ScHS$_2$ in R3m
functional: ML-r2SCAN+rVV10 shifted to the HSE06 gap
long-wavelength refractive index: 2.41

C$_{11}$H$_{14}$Al$_4$O$_2$ in P1
functional: ML-r2SCAN+rVV10 shifted to the HSE06 gap
long-wavelength refractive index: 1.74

Tl2Hg2ZrI6 in C2/m
functional: ML-r2SCAN+rVV10 shifted to the HSE06 gap
long-wavelength refractive index: 2.49

Na$_4$Rb$_2$SbAs in P$\bar{6}$m2
functional: ML-r2SCAN+rVV10 shifted to the HSE06 gap
long-wavelength refractive index: 2.64

Cs$_4$NiSn$_2$O$_7$ in P$\bar{1}$
functional: ML-r2SCAN shifted to the HSE06 gap
long-wavelength refractive index: 1.78

LaMg2AuN4 in Pmn21
functional: ML-r2SCAN shifted to the HSE06 gap
long-wavelength refractive index: 2.65

Ba$_2$Y$_5$GaTe$_8$S$_3$ in C2/c
functional: ML-r2SCAN+rVV10 shifted to the HSE06 gap
long-wavelength refractive index: 2.72

Cd2(PO4)(OH) in P-1
functional: ML-r2SCAN shifted to the HSE06 gap
long-wavelength refractive index: 1.75